Estimates for ideal, clean interfaces

When Pm-3m TaIr3(111) on P42/mnm ZnF2(101) is calculated with ML-estimated r2SCAN+rVV10 (remark: this method failed a lab check: work of separation), the work of separation is 1.5 J/m².
We ran ML-estimated r2SCAN+rVV10 on a Fe(110)/Bi2Al4O9(010) stack (remark: this method failed a lab check: work of separation) and found that its work of separation is 0.54 J/m².
When Fm-3m Co2MnSi(110) on Cc Cu2SiSe3(010) is calculated with ML-estimated r2SCAN+rVV10 (remark: this method failed a lab check: work of separation), the work of separation is 1.94 J/m².
We ran ML-estimated r2SCAN+rVV10 on Fm-3m YH2(110) on Pnnm RuAs2(001) (remark: this method failed a lab check: work of separation) and found that its work of separation is 2.72 J/m².
When Fm-3m K2S(110) on Pca21 HfO2(100) is calculated with ML-estimated r2SCAN+rVV10, the work of separation is 0.88 J/m².
We ran ML-estimated r2SCAN+rVV10 on P63mc InN(0001)A on R-3m Bi2Se3(0001) and found that its work of separation is 0.96 J/m².
We ran ML-estimated r2SCAN+rVV10 on a PdHg(110)/HfS2(0001) stack (remark: this method failed a lab check: work of separation) and found that its work of separation is 0.49 J/m².
When a SiGe(110)/Sb2Se3(101) stack is calculated with ML-estimated r2SCAN+rVV10, the work of separation is 0.86 J/m².